crystal	space group	method	distance to the next valence band of its spin [eV]
Mg2NiAg2Mo2O11	C2/m, no. 12	ML-r2SCAN+U	0.037
GaMg2VO6	R3, no. 146	ML-r2SCAN+U	0.031
Sr2MnGaO5	Fmmm, no. 69	ML-r2SCAN+U	0.206
Cs2NaMnF6	I4/mmm, no. 139	ML-r²SCAN	1.346
US2Cl2	C2, no. 5	ML-r2SCAN+rVV10	0.061
FeSb3(PTe4)6	P2/c, no. 13	ML-r2SCAN+U	0.020
CeAg2O3	P3112, no. 151	ML-r²SCAN	0.000
Na4Sr3OsO10	C2/m, no. 12	ML-r²SCAN	0.285
MgMn2MoO6	R-3	ML-r2SCAN+U	0.022
Mn2CrTaO6	Cc, no. 9	ML-r2SCAN+U	0.013
Co2AlF8	C2/m, no. 12	ML-r²SCAN	0.181
Co9O2F14	P1, no. 1	ML-r2SCAN+rVV10	0.035
Rb2ScFe3CuCl14	P21/c, no. 14	ML-r2SCAN+U+rVV10	0.004
CaCu3Fe2Ta2O12	Pn-3, no. 201	ML-r2SCAN+U	0.000
CuTcO4	I41/a	ML-r²SCAN	0.017
SrBNiTaO6	Cm	ML-r2SCAN+U	0.120
CrGa2PbSeO9	C2/c, no. 15	ML-r²SCAN	0.071
Y5Mo2O12	C2/m, no. 12	ML-r²SCAN	1.171
V2AgH8Au	P1, no. 1	ML-r²SCAN	0.126
CdZnEuF6	P312, no. 149	ML-r2SCAN+U	0.000
CeAsXeF12	Cc, no. 9	ML-r2SCAN+rVV10	0.006
Cs2LaCrSe4	I4/m, no. 87	ML-r2SCAN+rVV10	0.028
Rb2NpPuSe4	P2/m, no. 10	ML-r2SCAN+rVV10	0.262
cobalt oxyfluoride	Pmn21, no. 31	ML-r2SCAN+U	0.066
CsRb2CrH6	Fm-3m, no. 225	ML-r²SCAN	0.000
Ba2CrMoO6	Fmm2, no. 42	ML-r2SCAN+U	0.497
CaMnF4	Cmc21, no. 36	ML-r2SCAN+U	0.016
TlRu(PO4)2	R-3, no. 148	ML-r²SCAN	0.116
Mn3Fe2Ni(PO4)6	P1	ML-r2SCAN+U	0.234
ordered Cs1.2Rb0.8RuI3Cl2F	P1, no. 1	ML-r2SCAN+rVV10	0.112
Ca2PrCu2GaO7	Ima2, no. 46	ML-r²SCAN	0.000
LiNiNbO4	P4322, no. 95	ML-r2SCAN+U	0.002